Output of a DFT surrogate for known or invented materials (not calculations).

When Pr3DyO6 (space group R-3) is calculated with ML-DFT-HSE06 (remark: 4f levels left out), the estimated energy band gap is 5.5 eV. When Cs16 F48 Ga7 Ho1 Li8 (space group P-1, no. 2) is calculated with ML-DFT-HSE06 (remark: 4f levels left out), the estimated energy band gap is 8.3 eV. We ran ML-DFT-HSE06 on Al3 Ge1 Mg1 N5 (space group C222_1, no. 20) and found that its estimated energy band gap is 4.6 eV. We ran ML-DFT-HSE06 on chalcopyrite CdSiSb2 and found that its estimated energy band gap is 1.0 eV. We ran ML-DFT-HSE06 on Ge11 Si3 Tc4 Zr6 (space group P2_13, no. 198) and found that its estimated energy band gap is 0.1 eV. When As1 K2 Se1 Te4 (space group P2/m, no. 10) is calculated with ML-DFT-HSE06, the estimated energy band gap is 0.0 eV. We ran ML-DFT-HSE06 on LaIrSi (space group P21/c) and found that its estimated energy band gap is 0.0 eV. When Cd3 Cu1 O32 Ta12 (space group P222, no. 16) is calculated with ML-DD-r2SCANH with spin-orbit coupling, the estimated energy band gap is 1.6 eV. We ran ML-DFT-HSE06 on Bi1 Ge1 Nb1 O6 (space group P-31c, no. 163) and found that its estimated energy band gap is 2.7 eV. We ran ML-DFT-HSE06 on Ca4 H4 Mg1 P2 (space group P4/nmm, no. 129) and found that its estimated energy band gap is 1.6 eV. When Ba2 Ge1 H3 La1 S7 (space group Pc, no. 7) is calculated with ML-HSE06+D3, the estimated energy band gap is 3.6 eV. We ran ML-DFT-HSE06 on Al2 Ba1 S2 Se4 Sn1 (space group P-1, no. 2) and found that its estimated energy band gap is 2.5 eV. When Mg2 N3 P1 (space group C2/c, no. 15) is calculated with ML-HSEsol, the estimated energy band gap is 4.7 eV. When Ba4Al6O13 (space group P63mc) is calculated with ML-DFT-HSE06, the estimated energy band gap is 4.9 eV. When Ca1 Cd1 F6 Mn1 (space group P4_2nm, no. 102) is calculated with ML-DFT-HSE06, the estimated energy band gap is 4.3 eV. We ran ML-DFT-HSE06 on B3 Li5 Na4 O9 (space group C2/c, no. 15) and found that its estimated energy band gap is 5.8 eV. When P1 S1 Y1 (space group Pnma, no. 62) is calculated with ML-GW (G₀W₀@r2SCAN), the estimated energy band gap is 0.9 eV. When Zn2TiO4 (space group Imma) is calculated with ML-DFT-HSE06, the estimated energy band gap is 3.3 eV. We ran ML-DFT-HSE06 on Al2 C25 Ca11 Zr1 (space group C2/m, no. 12) and found that its estimated energy band gap is 0.3 eV. When BiGeC2NH8S4 (space group P2_1, no. 4) is calculated with ML-DFT-HSE06, the estimated energy band gap is 3.0 eV. We ran ML-DFT-HSE06 on Ru1 Sc2 Sn2 (space group C2/m, no. 12) and found that its estimated energy band gap is 0.0 eV. We ran ML-DFT-HSE06 on F2 O1 Zn2 (space group Ibam, no. 72) and found that its estimated energy band gap is 3.6 eV. When Ag3 Cs1 Hf1 Se4 (space group P-43m, no. 215) is calculated with ML-DFT-HSE06, the estimated energy band gap is 2.3 eV. When La1 O6 Sb1 W1 (space group Pca2_1, no. 29) is calculated with ML-DFT-HSE06, the estimated energy band gap is 4.0 eV.